These calculated values have been blurred a little, so none is exact

With approximate r2SCAN meta-GGA, we obtain for Cl migration by the interstitial mechanism in GaN (P63mc) (wurtzite, charge +1) an energy barrier for three-dimensional migration of 1.23 eV.
With approximate HSE06 hybrid DFT, we obtain for a Nb-on-Hf substitution paired with a La-on-Hf substitution in monoclinic HfO2 a trap level E_t − E_v (0/+) of 1 eV.